Properties predicted by machine learning for real and hypothetical materials (not calculations):

At the ML-r2SCAN meta-GGA level, Zr3PdAl3La2 (P-62m) shows a modulus of elasticity of 93 GPa.
According to ML-r2SCAN meta-GGA, Sc2OS2 (P21/c) has an elastic stiffness C13 of 72 GPa.
According to ML-r2SCAN meta-GGA, MgZn2Se3 (Cc) has a band strength A of the most intense IR absorption of 252 km/mol.
At the ML-r2SCAN meta-GGA level, Cr2RuZn3 (P6_3/mmc) shows an interband contribution to ε2 at 1.25 eV of 29.4.
According to ML-r²SCAN+rVV10, RaY2S4 (Cmcm) (at a temperature of 300 K) has a κL along c of 2.56 W/(m·K).
At the ML-r2SCAN meta-GGA level, La3Pt2Ga4 (C2/m) shows an imaginary dielectric function ε2(633 nm) of 18.2.
At the ML-r²SCAN + SOC level, CdAl2Br8 (C2/m) shows a valence-band spin-splitting strength αv of 0.0000 eV Å.
According to ML-r²SCAN shifted to the HSE06 gap, Lu6PdPtO14 (C2) has an E_onset (direct absorption, α = 1/μm) of 1.21 eV.
At the ML-r2SCAN meta-GGA level, ZrMo3B4 (Amm2) shows a hyperbolic bandwidth of 0.000 eV.
At the ML-r²SCAN+U shifted to the HSE06 gap level, Ra2Ni4Sb3F21 (Cm) shows a static electronic birefringence of 0.029.
At the ML-r2SCAN meta-GGA level, Ti6BSb2 (P-62m) shows a figure of merit ρλ along the optimal transport axis of 22.0 ×10⁻¹⁶ Ω m².
According to ML-r²SCAN+rVV10 with HSE06 band edges, a missing selenium atom (v(Se)) in CdAl2Se4 (I-4) (optimal growth conditions for forming the defect) (remark: further charges may be stable) has a formation energy E_f of the defect with charge +2 for a Fermi level at the top of the valence band of -0.61 eV.
According to ML-r²SCAN+rVV10 shifted to the HSE06 gap, BaAs (P-6m2) has an ideal solar cell efficiency for a 0.5 μm thick absorber with direct absorption only of 13.4 %.
At the ML-r2SCAN meta-GGA level, K3LiHf3Ag2S12 (P-1) (at a temperature of 300 K) shows a 50% thermal conductivity accumulation frequency of 27.8 cm^-1.
At the ML-r2SCAN meta-GGA level, the (10-10) surface of Ba5Nb4O15 (P-3m1) shows a predicted energy gap at the surface of 3.11 eV.
According to ML-r2SCAN meta-GGA, La3V3Ga2Fe12Pt7 (F-43m) has a formation energy per atom including spin-orbit coupling of -0.34 eV/atom.